Approximate values from a learned model for possibly hypothetical materials (not simulated directly).

Calculations on a V_P center in Al4(P2S6)3 (space group C2) with ML-r²SCAN+rVV10 with HSE06 band edges (remark: further charges may be stable) yield a transition level above valence band (0/-1) of 1.86 eV. With ML-HSE, we obtain for Pd on Mg's site in AgMg2AlTe4 (space group I-42m) (remark: further charges may be stable) a transition level above valence band (0/-1) of 1.17 eV. Calculations on an Al_Se center in silicon(IV) selenide (SiSe2) (space group Ibam) with ML-DD-RSH-CAM (remark: further charges may be stable) yield a transition level above valence band (0/-1) of 2.42 eV. With ML-r²SCAN with HSE06 band edges, we obtain for a C_O center in strontium ferrate(VI) (SrFeO4) (space group Pnma) (remark: further charges may be stable) a transition level above valence band (0/-1) of 2.74 eV. Calculations on Sb on S's site in LiCd2InS4 (space group Pmn21) with ML-r²SCAN+rVV10 with HSE06 band edges (remark: further charges may be stable) yield a transition level above valence band (0/-1) of 1.64 eV. Calculations on a P_As center in GaTl2As3 (space group Cc) with ML-r²SCAN with HSE06 band edges (remark: further charges may be stable) yield a transition level above valence band (0/-1) of 0.49 eV. Calculations on a Mg_Al center in aluminium arsenide (AlAs) (space group F-43m) with ML-r²SCAN with HSE06 band edges (remark: further charges may be stable) yield a transition level above valence band (0/-1) of 0.14 eV. Calculations on As on S's site in SiS2 (space group P21/c) with ML-HSE (remark: further charges may be stable) yield a transition level above valence band (0/-1) of 2.31 eV. Calculations on Li on Ca's site in CaAl2Si2O8 (space group P-1) with ML-DD-RSH-CAM (remark: further charges may be stable) yield a transition level above valence band (0/-1) of 2.65 eV. With ML-r²SCAN with HSE06 band edges, we obtain for Br on S's site in CdS (space group Fm-3m) (remark: further charges may be stable) a transition level above valence band (0/-1) of 1.69 eV. Calculations on Ca on In's site in In3PO4 (space group P63) with ML-DD-RSH-CAM (remark: further charges may be stable) yield a transition level above valence band (0/-1) of 1.02 eV. With ML-r²SCAN with HSE06 band edges, we obtain for a Li_Ca center in Ba2CaGe2O7 (space group P-62c) (remark: further charges may be stable) a transition level above valence band (0/-1) of 1.47 eV.